Q: What does ML-r2SCAN+rVV10 give for the (101) orthorhombic SiSe₂ surface in I2₁2₁2₁?
A: The surface energy is 0.58 J/m2.

Q: What does ML-r2SCAN+rVV10 give for Al(111) on LiTaO3(11−20) (lithium niobate structure) (remark: this method failed a lab check)?
A: The work of separation is 1.27 J/m².

Q: What does ML-HSE06 hybrid DFT give for O vacancy in TlGaTeO6 in P-31c (remark: further charges may be stable)?
A: The transition level above valence band (+1/0) is 1.97 eV.

Q: What does ML-r2SCAN+rVV10 give for bilayer 1T′-WTe2 (remark: this method failed a lab check)?
A: The work of separation is 0.341 J/m².

Q: What does ML-r2SCAN+rVV10 give for non-crystalline Te–Zr–W–O (25.2 at.% Te, 3.9 at.% Zr, 3.2 at.% W and 67.7 at.% O) (remark: a learned potential made the glass)?
A: The formation energy is -1.53 eV/atom.

Q: What does ML-r2SCAN+rVV10 give for the (100) cubic CsZr₂V₃O₁₂ surface in P2₁3?
A: The surface energy is 0.81 J/m2.

Task: estimate the ML-r2SCAN+rVV10 result for bilayer SnPO3F (remark: this method failed a lab check).
Answer: work of separation 0.312 J/m²

Task: estimate the ML-DD-RSH-CAM result for an arsenic vacancy defect in triclinic KNa₅AlAs₃ in P-1 (remark: further charges may be stable).
Answer: transition level above valence band (+1/0) 1.60 eV

Q: What does ML-RPBE give for the (310) cubic Ba₃LiO₄ surface in Pm-3m?
A: The adsorption energy of O by RPBE is 1.75 eV.

Q: What does ML-r2SCAN meta-GGA give for BeSnAs2 in I-42d?
A: The electronic permittivity is 11.4.

Q: What does ML-HSE06+SOC give for Al0.125Ga0.875As0.375Sb0.625/ZnS0.125Se0.875 on GaAs(001) (remark: this method failed a lab check)?
A: The electron barrier from the first layer into the second is -0.13 eV.

Task: estimate the ML-r2SCAN+U result for FeRhSeO6 in P42nm.
Answer: hole mass 4.5 m_e

Task: estimate the ML-r2SCAN+rVV10, quasi-harmonic to first order result for orthorhombic LiMg₂V₁₈Zn₃Ga₃ in Cmme.
Answer: mean linear thermal expansion at 300 K by r2SCAN 10.4 10⁻⁶/K

Q: What does ML-r2SCAN+rVV10 with HSE06 band edges give for R-3c LaAlO3(01-12) on Pmn21 Cu2HgSiSe4(010)?
A: The valence offset (film less substrate) is -1.47 eV.

Task: estimate the ML-HSE06 hybrid DFT result for rhombohedral In₆Zr₉N₁₃ in R3m.
Answer: predicted band gap 0.00 eV

Q: What does ML-r2SCAN meta-GGA give for ScSrV2Sb2 in P-3m1?
A: The plasma frequency is 1.74 eV.

Task: estimate the ML-r2SCAN with hybrid band edges result for Ga₀.₆Al₀.₄O₁.₅ deposited on 4H-SiC (remark: a learned potential made the glass; this method failed a lab check).
Answer: electron barrier -0.46 eV

Task: estimate the ML-r2SCAN meta-GGA result for the (100) cubic Zn(BrO₃)₂ surface in Pa-3.
Answer: ionization potential 7.64 eV

Task: estimate the ML-r2SCAN+rVV10 result for the (001) orthorhombic Bi₂S₃ surface in Fmmm.
Answer: ionization potential 5.93 eV

Task: estimate the ML-r2SCAN meta-GGA result for the (001) tetragonal Sr₂HfO₄ surface in P4₂/ncm (from the bulk band edges).
Answer: ionization potential 4.42 eV

Task: estimate the ML-r2SCAN with hybrid band edges result for amorphous Si0.7La0.3O1.13N0.48 on Ge (remark: a learned potential made the glass; this method failed a lab check).
Answer: electron barrier 3.14 eV

Task: estimate the ML-HSE06 hybrid DFT result for S vacancy in AcVS4 in I41/amd (remark: further charges may be stable).
Answer: transition level above valence band (+1/0) 1.91 eV

Task: estimate the ML-r2SCAN meta-GGA result for Sc2Rh5SiB2 in P4/mbm.
Answer: shear modulus 111 GPa

Q: What does ML-r2SCAN meta-GGA give for non-crystalline Si–Sc–O–N (28.9 at.% Si, 9.6 at.% Sc, 40 at.% O and 21.5 at.% N) (remark: a learned potential made the glass)?
A: The formation energy is -2.37 eV/atom.

Q: What does ML-r2SCAN meta-GGA give for Ti4TlAgO9 in P-1 (remark: without LO-TO splitting)?
A: The highest zone-center phonon is 840 cm-1.

Task: estimate the ML-r2SCAN meta-GGA result for trigonal SrPa₂O₆ in P-31m.
Answer: electronic permittivity 3.88

Task: estimate the ML-r2SCAN+rVV10 with HSE06 band edges result for the Ir(111)/SiC(110) (zinc blende structure) interface.
Answer: electron barrier 0.90 eV

Q: What does ML-r2SCAN+rVV10 give for Y5Ga2Cu5Ni3S20 in P4mm?
A: The bulk modulus is 78 GPa.

Q: What does ML-r2SCAN meta-GGA give for tetragonal Mg₂ZrNi₃ in P4/mmm?
A: The plasma frequency is 5.00 eV.

Task: estimate the ML model of a learned potential result for non-crystalline GaGeTeS (atomic ratio Ga:Ge:Te:S = 11:6:23:60).
Answer: density 3.57 g/cm³

Q: What does ML-GW (G₀W₀@HSE06) give for hexagonal Ga₂CoB₆Ir₃ in P6₃/mmc?
A: The predicted band gap is 0.11 eV.

Q: What does ML-r2SCAN meta-GGA give for an isolated O solute atom in cubic Pt in Fm-3m?
A: The heat of solution from its element is 1.28 eV.